Formula, Symmetry, Theory, Result
CaZrO3, Pnma, ML-DFT (r2SCAN), "isotropic average of the lattice thermal conductivity tensor at 300 K without isotopic disorder (phonon Boltzmann equation, r2SCAN meta-GGA) 4.5 W m-1 K-1"
Au1 Cu12 O14 P1 Rb8, P1̄, ML-hybrid DFT (HSE06), optical permittivity ε_opt 3.35